These calculated values have been blurred a little, so none is exact

Within approximate HSE06, the Ti_Hf-H_i complex in HfZrO4 (Pc) (an ordered alloy) is found to have a -2/-3 charge-state transition energy above the VBM of 4.35 eV.
Within approximate HSE06, the C_Al-Ca_Al complex in α-Al2O3 (R-3c) (remark: C_Al–Ca_Al(-4) has rearranged away from the named sites; the host may rearrange around C_Al–Ca_Al(-4); C_Al–Ca_Al(-4) may not be converged; C_Al–Ca_Al(-6) can rearrange into a lower defect; C_Al–Ca_Al(-6) has rearranged away from the named sites; the host may rearrange around C_Al–Ca_Al(-6); C_Al–Ca_Al(-6) may not be converged) is found to have a transition level above valence band (-4/-6) of 7.46 eV.
Within approximate HSE06, Al replacing a Zr atom next to a Mg_Zr substitution in monoclinic ZrO2 (P21/c) (remark: the host may rearrange around Al_Zr–Mg_Zr(+2); the host may rearrange around Al_Zr–Mg_Zr(+1)) is found to have an energy of the +2/+1 transition above the valence band top of 0.58 eV.
Ta on Hf's site next to interstitial N in monoclinic HfO2 was studied in approximate HSE06 (remark: Ta_Hf–N_i can rearrange into a lower defect), where its +2/0 level, VBM-referenced equals 2.27 eV.
Mg on the Ga site in monoclinic Ga2O3 was studied in approximate HSE06, where its position of the 0/-1 level above the VBM equals 0.65 eV.
Within approximate HSE06, a complex of substitutional N on the O site and Al substituting for Si at nearest-neighbour separation in Si2N2O (Cmc21) is found to have a 0/-1 ionization level above the VBM of 1.23 eV.
Within approximate HSE06, the F-on-O substitution adjacent to one N atom in place of a host O atom in wurtzite ZnO (remark: F_O–N_O(+5) has rearranged away from the named sites; F_O–N_O(+5) may not be converged) is found to have a +5/+1 level, VBM-referenced of -0.41 eV.